At the ML-r2SCAN level, GeKNbO5 (P2_1/c) (at 300 K) shows a κ-weighted median phonon relaxation time of 4.00 ps. According to ML-r2SCAN+rVV10, Ba3Se2Sr6Te9 (P-1) has a Poisson coefficient of 0.268. At the ML-r2SCAN + spin-orbit coupling level, B9H8N2S (P4_3) shows a SOC-corrected r2SCAN band gap of 3.76 eV. At the ML-r2SCAN level, Fe2ScSi (Fm-3m) shows a C11 of 242 GPa. According to ML-r2SCAN, ZrNiPdZn5 (I4mm) has an absorptive part ε_2 of the complex permittivity for 633 nm light of 18.9. According to ML-r2SCAN shifted to the HSE06 gap, AlBGaInN4 (I-42d) has a 589 nm refractive index of 2.31. According to ML-r2SCAN + spin-orbit coupling, Cs2Ni2PdS4 (Fmmm) has a valence-band spin-splitting strength α_v of 0.0000 eV Å. At the ML-r2SCAN level, CaPt2Sc5 (Immm) shows a B/G of 2.43. At the ML-r2SCAN level, IrSi3Zr2 (Cm) shows a ρλ product along the best axis of 17.9 ×10⁻¹⁶ Ω m². At the ML-r2SCAN level, AlBaNi2 (P6_3/mmc) shows an α_s (opaque sample) of 43.8 %. At the ML-r2SCAN level, Ag3IrO12Rb2 (R-3m) shows an rms Fermi velocity ⟨v_F²⟩^(1/2) of 1.53 ×10⁵ m/s. According to ML-r2SCAN, Ga3ScZr (Cmcm) has a volume of 18.3 A^3/atom.